// ThCd$_2$: ML-estimated mean atomic volume is 26 Å³ per atom
// MnPo [P63/mmc]: ML-estimated mean atomic volume is 27 Å³ per atom